Neural-network predictions for possibly hypothetical materials (not calculations).

When the (201) surface of NiCo2O6 in C2/m is calculated with an ML model of the study of adsorption in HSE06 (starting from r2SCAN's structures), the HSE06 ΔE<sub>ads</sub>(H) is -1.97 eV.
We ran ML-DFT-r2SCAN on the (0001) surface of CsLiCuBi in P-3m1 and found that its r²SCAN adsorption energy of CH<sub>3</sub> is 0.88 eV.
We ran an ML model of the study of adsorption in HSE06+D4 (starting from r2SCAN+rVV10's structures) on the KCu<sub>5</sub>Br<sub>12</sub> (023) surface in P-1 and found that its ΔE<sub>ads</sub>(CO) at the HSE06-D4 level is -0.21 eV.
When the Y<sub>3</sub>Rh<sub>2</sub>Sn<sub>4</sub> (010) surface in C2/m is calculated with ML-DFT-r2SCAN, the energy of fluorine adsorption with the regularized-restored SCAN (r²SCAN) functional is -2.57 eV.
We ran ML-BEEF-vdW, on RPBE's structures on the YMgZnSn (311) surface in F-43m and found that its adsorption energy ΔE_H calculated with the BEEF-vdW functional is -0.36 eV.
We ran an ML model of the study of adsorption in HSE06+D4 (starting from r2SCAN's structures) on the In<sub>2</sub>WH<sub>2</sub> (103) surface in I4/mmm and found that its ΔE<sub>ads</sub>(OH) at the HSE06-D4 level is -0.73 eV.
We ran ML-RPBE on the C15 ScNi<sub>2</sub> (100) surface and found that its RPBE ΔE<sub>ads</sub>(*O) is -2.07 eV.
When the (0001) surface of Mg2Ta5C6 in R-3m is calculated with ML-RPBE, the RPBE ΔE<sub>ads</sub>(*O) is -1.32 eV.
We ran ML-RPBE on the HfSnO<sub>4</sub> (211) surface in P2<sub>1</sub>/c and found that its E<sub>ads</sub> of OH (RPBE) is 0.82 eV.
We ran ML-RPBE on the CuAg<sub>2</sub>Al<sub>6</sub> (101) surface in Immm and found that its E<sub>ads</sub> of OH (RPBE) is -1.14 eV.
When the Cs<sub>3</sub>YBiSb (132) surface in Pccm is calculated with an ML model of the study of adsorption in HSE06+D4 (starting from r2SCAN+rVV10's structures), the HSE06+D4 adsorption energy of hydrogen is 0.05 eV.
We ran ML-RPBE on the FeCo<sub>8</sub>Pd<sub>3</sub> (114) surface in P4<sub>2</sub>/nmc and found that its RPBE ΔE<sub>ads</sub>(*H) is -0.38 eV.
We ran ML-RPBE on the BaAuGaSe<sub>3</sub> (20-3) surface in C2/m and found that its RPBE ΔE<sub>ads</sub>(*S) is 0.36 eV.
We ran an ML model of the study of adsorption in HSE06+D4 (starting from r2SCAN's structures) on the CaAl<sub>2</sub>Se<sub>4</sub> (212) surface in P4/nbm and found that its HSE06+D4 adsorption energy of carbon is 4.75 eV.
We ran an ML model of the study of adsorption in HSE06+D4 (starting from r2SCAN's structures) on the (112) surface of DyCu2Zn2 in P4/nmm and found that its HSE06+D4 adsorption energy of hydrogen is -0.69 eV.
We ran ML-RPBE on the Pt<sub>3</sub>Bi<sub>4</sub>Te<sub>2</sub> (10-10) surface in P3 and found that its E<sub>ads</sub> of CO (RPBE) is -0.68 eV.